Surrogate-model predictions

monoclinic HfO2 (P21/c), B on Hf's site next to interstitial N
functional: ML-DFT-HSE06
association energy for B_Hf′ + Nᵢ•• -> (B_Hf-Nᵢ)• (positive means attraction): 2.75 eV

4H-SiC (P6₃mc, no. 186), Te_Si-N_C complex
functional: ML-estimated DFT-HSE06
association energy for N_C• + Te_Si• -> (N_C-Te_Si)•• (positive means attraction): -0.12 eV